Output of a DFT surrogate for real and hypothetical materials:

Within ML-HSE06, Sr6Ge4BiRhO18 [Cmcm] is found to have an estimated bandgap of 1.4 eV.
Within ML-r2SCAN, PaTi6 [R-3m] is found to have an estimated bandgap of 0.0 eV.
Within ML-r2SCAN, SbScRh2 [#59] is found to have a formation energy from the elements of -0.9 eV/atom.
Within ML-r2SCAN+rVV10, non-crystalline Si0.96K0.04O1.94 (remark: a learned potential made the glass) is found to have a tensile modulus of 64 GPa.